ML-r2SCAN predicts that SrTm5MgS8 [Immm] (remark: 4f moments left out) has a magnetic moment of 0.000 μ_B/atom.